Machine-learning estimates, not calculations

crystal & functional & remark & work of separation [J/m²] \\
\hline
Cu (111) bonded to Sc-terminated ScB$_2$ (11$\bar{2}$1) (aluminium diboride type) & surrogate r2SCAN+rVV10 & this method has passed no lab check, and failed one on pairs that react & 2.43 \\
LaPb$_3$ (110)/Co$_2$Si (100) interface & surrogate r2SCAN+rVV10 & - & 2.68 \\
TiSe (10$\bar{1}$0)/Pt$_5$Se$_4$ (001) interface & surrogate r2SCAN+rVV10 & - & 0.85 \\
Ni$_3$P (100)/Cu$_2$CdSiTe$_4$ (001) interface & surrogate r2SCAN+rVV10 & this method failed a lab check: work of separation & 1.51 \\